Rough figures, taken from calculations and perturbed at random.

Evaluating the valence-band edge of the first layer above that of the second layer for the Si1−xGex (x = 0.71875)/Si1−xGex (x = 0.96875) interface, coherently strained to (001)-oriented Ge with approximate HSE06 + spin-orbit coupling gives -0.09 eV.
We report the approximate HSE06 + spin-orbit coupling valence-band edge of the first layer above that of the second layer for the InP/In0.625Al0.3125Ga0.0625As interface, coherently strained to (001)-oriented InP as -0.23 eV.
Note that the approximate dielectric-dependent hybrid + spin-orbit coupling valence-band edge of the first layer above that of the second layer for the PbZrxTi1−xO3 (x = 0.25)/CaSnO3 interface, coherently strained to (001)-oriented SrTiO3 is about 2.0 eV.
Note that the approximate HSE06 + spin-orbit coupling valence-band edge of the first layer above that of the second layer for the GaAs1−xPx (x = 0.9375)/Al0.625Ga0.375P0.9375Sb0.0625 interface, coherently strained to (001)-oriented GaAs0.0625P0.9375 is about 0.19 eV.
As for InAs0.3125P0.6875/InAs0.1875P0.8125 on InP(001), the valence-band edge of the first layer above that of the second layer with approximate HSE06 + spin-orbit coupling comes out at 0.1 eV.
Approximate HSE06 + spin-orbit coupling puts the valence-band edge of the first layer above that of the second layer for CdS0.8125Se0.1875/ZnS0.25Te0.75 on InP(001) at about -0.93 eV.
For the valence-band edge of the first layer above that of the second layer for SrTiO3/BaTiO3 on KTaO3(001), the approximate dielectric-dependent hybrid + spin-orbit coupling value is about -0.25 eV.
The approximate HSE06 + spin-orbit coupling valence-band edge of the first layer above that of the second layer for the AlAs1−xSbx (x = 0.25)/GaAs1−xSbx (x = 0.4375) interface, coherently strained to (001)-oriented GaAs0.5625Sb0.4375 is about -0.44 eV.
